Machine-learning estimates, not calculations

Q: What does surrogate r2SCAN+rVV10 give for Cmcm Nb2B3(010) on Fm-3m Pd(110)?
A: The work of separation is 4.8 J/m².

Q: What does surrogate r2SCAN+rVV10 give for Pmn2_1 copper zinc silicon sulfide (010) with a P-3m1 Hf2N2S(0001) overlayer?
A: The work of separation is 1 J/m².

Task: estimate the surrogate r2SCAN+rVV10 result for P6_3/mcm Sc5Ge3(0001) with a P6/mmm ThNi2(10-11) overlayer.
Answer: work of separation 2.4 J/m²

Q: What does surrogate r2SCAN+rVV10 give for P4/nmm LaCuOS(102) on I-42d AgInS2(110)?
A: The work of separation is 0.9 J/m².